Values estimated by a neural network for known or invented materials:

According to ML-r2SCAN+rVV10, amorphous Zr78Co12O10 at 2.481 g/cm³ (remark: a learned potential made the glass) has a formation energy E_f of -0.4 eV per atom.